Machine-learning estimates, not calculations

compound & method & remark & result \\
\hline
Sm(0001) [P6$_3$/mmc]/Pm(0001) [P6$_3$/mmc] & ML-estimated r2SCAN+rVV10 & - & ideal work of separation (W$_{sep}$) 2.12 J/m2 \\
Ga$_2$AsP(100) [P$\bar{4}$m2] [zincblende (110)]/HgCdTe$_2$(100) [P$\bar{4}$m2] [zincblende (110)] & ML-estimated r2SCAN+rVV10 & - & ideal work of separation (W$_{sep}$) 0.62 J/m2 \\
Cu(110) [Fm$\bar{3}$m]/Ta$_5$B$_6$(111) [Cmmm] & ML-estimated r2SCAN+rVV10 & - & ideal work of separation (W$_{sep}$) 3.87 J/m2 \\
Fdd2 PtF4(110) on Pmc21 AlInN2(010) [wurtzite (10-10)] & ML-estimated r2SCAN+rVV10 & - & ideal work of separation (W$_{sep}$) 1.7 J/m2 \\
Pt(001) on CaSnO3(001) (orthorhombic perovskite structure) & ML-estimated r2SCAN+rVV10 & this method failed a lab check: a work of adhesion's change between two substrates & separation work 2.01 J/m2 \\
F-43m NiMnSb(111) on P63/m Ti3Se4(10-10) & ML-estimated r2SCAN+rVV10 & - & ideal work of separation (W$_{sep}$) 1.69 J/m2 \\
Ge(110) [Fd$\bar{3}$m]/Mg$_3$Sb$_2$(0001) [P$\bar{3}$m1] & ML-estimated r2SCAN+rVV10 & - & ideal work of separation (W$_{sep}$) 1.08 J/m2 \\
I4/mmm Gd2BiO2(101) on Cmcm FeAl6(001) & ML-estimated r2SCAN+rVV10 & - & ideal work of separation (W$_{sep}$) 1.47 J/m2 \\
PbF$_2$(110) covered by Pt(001) & ML-estimated r2SCAN+rVV10 & this method failed a lab check: a work of adhesion's change between two substrates & separation work 0.7 J/m2 \\
Be(0001) [P6$_3$/mmc]/CaF$_2$(110) [Fm$\bar{3}$m] & ML-estimated r2SCAN+rVV10 & this method failed a lab check: work of separation & ideal work of separation (W$_{sep}$) 0.53 J/m2 \\
HfB$_2$(11$\bar{2}$0) [P6/mmm]/IrSi(011) [Pnma] & ML-estimated r2SCAN+rVV10 & - & ideal work of separation (W$_{sep}$) 4.86 J/m2 \\
Ir$_3$Ge$_7$(110) [Im$\bar{3}$m]/SnF$_3$(110) [Fm$\bar{3}$m] & ML-estimated r2SCAN+rVV10 & this method failed a lab check: work of separation & ideal work of separation (W$_{sep}$) 1.08 J/m2 \\
LiZn(100) [Fd$\bar{3}$m]/Mg(0001) [P6$_3$/mmc] & ML-estimated r2SCAN+rVV10 & - & ideal work of separation (W$_{sep}$) 1.39 J/m2 \\
V$_2$AlC(10$\bar{1}$0) [P6$_3$/mmc]/Zr$_2$Si(101) [I4/mcm] & ML-estimated r2SCAN+rVV10 & - & ideal work of separation (W$_{sep}$) 2.39 J/m2 \\
CoS$_2$(100) [Pa$\bar{3}$]/HoTl(100) [Pm$\bar{3}$m] & ML-estimated r2SCAN+rVV10 & - & ideal work of separation (W$_{sep}$) 4.04 J/m2 \\
Cu(100) [Fm$\bar{3}$m]/SrV$_2$O$_6$(100) [Pnma] & ML-estimated r2SCAN+rVV10 & this method failed a lab check: work of separation & ideal work of separation (W$_{sep}$) 0.57 J/m2 \\
Ta$_2$Te$_3$(20$\bar{1}$) [C2/m]/TaTe$_4$(100) [P4/mcc] & ML-estimated r2SCAN+rVV10 & - & ideal work of separation (W$_{sep}$) 0.27 J/m2 \\
Nb$_5$Ge$_3$(211) [I4/mcm]/Ta(110) [Im$\bar{3}$m] & ML-estimated r2SCAN+rVV10 & - & ideal work of separation (W$_{sep}$) 4.14 J/m2 \\
BaMoO$_3$(100) [Pm$\bar{3}$m]/Ba$_4$As$_2$O(001) [I4/mmm] & ML-estimated r2SCAN+rVV10 & this method failed a lab check: work of separation & ideal work of separation (W$_{sep}$) 1.47 J/m2 \\
BiOCl(001) covered by La(001) & ML-estimated r2SCAN+rVV10 & this method failed a lab check: a work of adhesion's change between two substrates & separation work 1 J/m2 \\
TaN(10$\bar{1}$0) [P$\bar{6}$m2]/Cd(0001) [P6$_3$/mmc] & ML-estimated r2SCAN+rVV10 & - & ideal work of separation (W$_{sep}$) 0.84 J/m2 \\
Pd$_2$Si(11$\bar{2}$1) covered by Ca(111) & ML-estimated r2SCAN+rVV10 & this method has passed no lab check, and failed one on pairs that react & separation work 2.39 J/m2 \\
V(110) on NbB(010) (CrB structure) & ML-estimated r2SCAN+rVV10 & this method has passed no lab check, and failed one on pairs that react & separation work 4.7 J/m2 \\
Nb(110) [Im$\bar{3}$m]/V$_3$Sb(110) [Pm$\bar{3}$n] & ML-estimated r2SCAN+rVV10 & - & ideal work of separation (W$_{sep}$) 4.67 J/m2 \\